Within ML-r2SCAN+rVV10 with HSE06 band edges, TiO2-terminated cubic perovskite-structured SrTiO$_3$(001) covered by Ag(111) is found to have a barrier height Φ$_{Bn}$ of 0.27 eV.

X1 oxyorthosilicate-structured La$_2$SiO$_5$(100) covered by Fe(110) was studied in ML-r2SCAN+rVV10 with HSE06 band edges, where its barrier height Φ$_{Bn}$ equals 2.27 eV.

Within ML-r2SCAN+rVV10 with HSE06 band edges, scheelite-structured HfGeO$_4$(001) covered by In(101) is found to have a barrier height Φ$_{Bn}$ of 1.41 eV.

Within ML-r2SCAN+rVV10 with HSE06 band edges, Li-terminated γ-LiAlO2-structured LiAlO$_2$(101) covered by Al$_3$Sc(111) is found to have a barrier height Φ$_{Bn}$ of 2.02 eV.

monazite-structured LaPO$_4$(010) covered by Rh(111) was studied in ML-r2SCAN+rVV10 with HSE06 band edges, where its barrier height Φ$_{Bn}$ equals 3.99 eV.

Mg-terminated cubic perovskite-structured KMgF$_3$(001) covered by Ce(001) was studied in ML-r2SCAN+rVV10 with HSE06 band edges, where its barrier height Φ$_{Bn}$ equals 2.60 eV.

scheelite-structured SrMoO$_4$(112) covered by Au(001) was studied in ML-r2SCAN+rVV10 with HSE06 band edges, where its barrier height Φ$_{Bn}$ equals 1.73 eV.

Within ML-r2SCAN+rVV10 with HSE06 band edges, spinel-structured ZnAl$_2$O$_4$(001) covered by Tl(0001) is found to have a barrier height Φ$_{Bn}$ of 2.06 eV.